Estimates from a network trained on simulations for real and hypothetical materials (not simulated directly)

TiGaNaO$_{4}$(100) slab [#33] by ML-r2SCAN → ionization potential 6.38 eV
CaAu4ReIr2AlH24 [R3m], (11-20) surface by ML-r2SCAN → ionization potential 5.59 eV
AlCuSeS(201) slab [#9] by ML-r²SCAN+rVV10 → ionization potential 5.43 eV
SrGeTeO$_{6}$(0001) slab [#149] by ML-r2SCAN → ionization potential 4.54 eV